Estimated by a model fitted to DFT

compound & functional & remark & work of separation [J/m²] \\
\hline
Fm-3m NbN(100) on P42/mnm MgTa2O6(100) & estimated r2SCAN+rVV10 & this method failed a lab check: work of separation & 1.54 \\
NbP(001) [I4$_1$md]/LaRh(111) [Cmcm] & estimated r2SCAN+rVV10 & - & 2.95 \\
Pt$_2$Ge(10-11) [P-62m]/SiO$_2$(001) [I-42d] & estimated r2SCAN+rVV10 & this method failed a lab check: work of separation & 1.53 \\
Rb$_3$AuO(100) [Pm-3m]/BaI$_2$(100) [Pnma] & estimated r2SCAN+rVV10 & - & 0.72 \\
Pnma NdScO3(001) on R3m BaTiO3(11-20) & estimated r2SCAN+rVV10 & - & 2.85 \\
V$_8$N(100) [P4$_2$/mnm]/BaTiO$_3$(100) [Amm2] & estimated r2SCAN+rVV10 & this method failed a lab check: work of separation & 3.31 \\
Fm-3m Li3Sb(100) on I-42m NiSi3P4(100) & estimated r2SCAN+rVV10 & - & 1.1 \\
WO$_2$(100) (tugarinovite type)–Os(0001) interface & estimated r2SCAN+rVV10 & this method has passed no lab check, and failed one on pairs that react & 2.28 \\